Estimated by a model fitted to DFT

ML-estimated HSE06 gives diffusion of the In_Si-V_Si complex in cubic Si (elemental silicon) (Fd-3m, no. 227) (diamond-cubic, charge state -2) a migration barrier of 2.12 eV.